The following values are all machine-learning estimates of the named functional's results, rather than calculations or measurements. Some random noise has been added.

The ML-r2SCAN functional places the interface segregation energy (lowest-energy interface site minus semiconductor bulk site) for a single Pd interstitial where YH2 (relaxed from COD 9009050) meets Si(001) (remark: an idealized interface) at about -1.2 eV.
We consider a single S atom replacing Si at the interface that Si(001) forms with amorphous Si0.9Ge0.1O2 (remark: an idealized interface; a learned potential made the glass), for which the ML-r2SCAN segregation energy per dopant atom is -3.2 eV.
With the ML-r2SCAN functional, the segregation energy per dopant atom for the Cd/Ge(001) heterointerface hosting an extra Cr atom between lattice sites (remark: an idealized interface) works out to -1.37 eV.
When substitutional Ga on the Si site at the interface of Sc2Pt on Si(001) (remark: an idealized interface) is treated with ML-r2SCAN, the dopant segregation energy (best interface site relative to the semiconductor interior, negative if the interface is preferred) is about -1.37 eV.
For the segregation energy per atom (most stable interface position minus a position inside the semiconductor) for the amorphous Hf0.6Mg0.4O1.6/Si(001) heterointerface hosting interstitial Ni (remark: an idealized interface; a learned potential made the glass), the ML-r2SCAN value is about 0.2 eV.
Estimated segregation energy (best interface site versus semiconductor bulk, negative values favour pile-up) for the Pt/Ge(111) heterointerface hosting the Pd interstitial (remark: an idealized interface) (ML-r2SCAN): -1.7 eV.
For ZrVSi on Si(001) with an extra Au atom between lattice sites at the interface (remark: an idealized interface), the interfacial segregation energy (energy at the preferred interface site, taking the semiconductor interior as zero) at the ML-r2SCAN level of theory is -1.3 eV.
The short answer is that the ML-r2SCAN interface segregation energy for a substitutional N atom at the junction of Cr3Si and SiGe(110) (remark: an idealized interface) is -2.7 eV.
Evaluating the best-site segregation energy (interface minus semiconductor interior) for interstitial Zn placed at the LaCu2-on-Si(111) interface (remark: an idealized interface) with ML-r2SCAN gives -2.3 eV.
In the ML-r2SCAN description of substitutional Te on the Ge site placed at the Zr (hcp)-on-Ge(111) interface (remark: an idealized interface), the segregation energy per dopant atom is -2.68 eV.
